Task: estimate the ML-vdW-DF-cx result for BiOF in P2₁/c.
Answer: predicted energy band gap 3.2 eV

Q: What does ML-DFT (r2SCAN) give for Au₂HoSi₂ in I4/mmm (remark: 4f levels left out)?
A: The predicted energy band gap is 0.0 eV.

Q: What does ML-DFT (r2SCAN) give for PdSc₂YO in P4/mmm?
A: The predicted energy band gap is 0.0 eV.

Q: What does ML-r²SCAN+rVV10 give for PdYSb in P6₃mc?
A: The predicted energy band gap is 0.0 eV.